The following values are all machine-learning estimates of the named functional's results, rather than calculations or measurements. Some random noise has been added.

Our estimated r2SCAN estimate of the work of separation (relaxed separated slabs minus the joined interface, per unit area, with the impurity on its preferred side) for the RuAl(110)/ReB2(10-10) (rhenium diboride structure) interface with C impurities at 3.7e14 cm⁻² (remark: not checked against measurements) is about 3.6 J/m².
For the Au_i defect where YGe (CrB type) meets Si(110) (remark: an idealized interface), we find the estimated r2SCAN minimum segregation energy (interface minus semiconductor interior, at the most favourable site) to be about -3.1 eV.
With exchange and correlation described by estimated HSE06, the pairing energy (isolated neutral defects minus neutral pair, positive if bound) for one Na atom in an interstitial position next to the Pd-on-Ga substitution in GaP (F-43m) is 0.93 eV.
Note that the estimated r2SCAN solute segregation energy (energy with the dopant at its preferred interface site less that with it in the semiconductor) for the Ni_i defect at the buried interface of NiGa (CsCl type)-covered Si(001) (remark: an idealized interface) is -1.56 eV.
With estimated HSE06, the pairwise binding energy for Li at an interstitial site next to Sc at a site normally held by Si in silicon (remark: all defects neutral) is about 1.5 eV.
The pair stabilization energy (energy saved by combining two neutral defects into a neutral complex) obtained with estimated HSE06 for BN (F-43m) with H substituting for N sitting right next to one O atom in an interstitial position is 6.6 eV.
Question: For a film of Ir(111) on tetragonal zirconia-type ZrO2(101) with 6.6e14 atoms/cm² of N at the interface (remark: not checked against measurements), what is the relaxed work of separation (impurity left on the energetically preferred surface) in estimated r2SCAN? Answer: 0.55 J/m².
Note that the estimated HSE06 total binding energy (fully separated minus clustered, neutral charge states throughout) for a complex of one vacancy and one Te and three Bi on adjoining lattice sites in Si (Fd-3m) is 8.1 eV.
Result for an interstitial B atom placed at the Y3Si5-on-Ge(001) interface (remark: an idealized interface), estimated r2SCAN level, minimum segregation energy (interface minus semiconductor interior, at the most favourable site): -3.2 eV.
Here the minimum segregation energy (interface minus semiconductor interior, at the most favourable site) for amorphous Si0.7Ge0.3O2 on Si(001) with As occupying one Si site at the interface (remark: an idealized interface; a learned potential made the glass) is given by estimated r2SCAN as -0.8 eV.
For BN (P63/mmc) containing W occupying one B site and Pd at an interstitial site as nearest neighbours, the estimated HSE06 neutral-pair binding energy is 1.6 eV.
Using estimated r2SCAN, we find that the relaxed film-substrate work of separation for Cr(110)/Fe2P-type Pd2Si(11-21) with a sheet density of 7.5e14 C atoms per cm² between film and substrate (remark: not checked against measurements) is 2.1 J/m².
For the Pd interstitial at the Ge(111) face beneath a layer of PtPb4 (relaxed from COD 1539051) (remark: an idealized interface), the segregation energy at the estimated r2SCAN level of theory is -1.20 eV.
Based on estimated HSE06, the pair stabilization energy (energy saved by combining two neutral defects into a neutral complex) for SiGe, ordered as zinc blende (the real alloy is random) containing an interstitial Ta atom and one vanadium atom in an interstitial position as nearest neighbours is estimated at about 1.30 eV.
The predicted interface segregation energy (lowest-energy interface site minus semiconductor bulk site) for the Mo_i defect at the buried interface of Ru (hcp)-covered Si(111) (remark: an idealized interface), using estimated r2SCAN, is -2.08 eV.
Question: For an interface holding Mg at an areal density of 9.0 nm^-2 between Nb(110) and S-ended 211 MAX-type Ti2SC(0001) (remark: this method has passed no lab check, and failed one on pairs that react), what is the relaxed work of separation (impurity left on the energetically preferred surface) in estimated r2SCAN+rVV10? Answer: about 2.8 J/m².
In the estimated HSE06 description of a pair of adjacent defects in monolayer MoS2 comprising Bi on the Mo sublattice and the S vacancy, the complex binding energy (sum of the two neutral formation energies minus that of the neutral pair) is 2.3 eV.
